According to ML-r2SCAN, Zr9In2Sn (P4/mmm) has an elastic constant (C12) of 84 GPa. At the ML-r2SCAN level, CrIn2Ir2Pd6Au (R3m, No. 160) shows a resistivity times mean free path of 15.1 ×10⁻¹⁶ Ω m².